Surrogate-model predictions

At the ML-estimated HSE06 level, the Te–Ca complex (Te_{O}–Ca_{Zr}) in HfZrO4 in Pc (ordered alloy) (remark: shallow levels aren't counted) shows a (+6/+4) CTL above the VBM of 0.69 eV.
According to ML-estimated HSE06, the O–C complex (O_{i}–C_{O}) in corundum (Al2O3) (remark: shallow levels aren't counted) has a (+4/+3) CTL above the VBM of 1.75 eV.